Q: What does ML-r²SCAN give for a neutral Al monovacancy in Al3CuLa2 (space group P6/mmm) (Al-rich)?
A: The defect formation energy is 2.0 eV.

Task: estimate the ML-r²SCAN result for a neutral vanadium monovacancy in VCo4MnO8 (space group R3m) (V-rich).
Answer: defect formation energy 6.6 eV